Surrogate-model predictions

With surrogate HSE06, we obtain for a single Ag atom replacing Hf next to the Al-on-Hf substitution in monoclinic HfO2 (P21/c) a fixed-charge binding energy (q = -3) of 0.35 eV.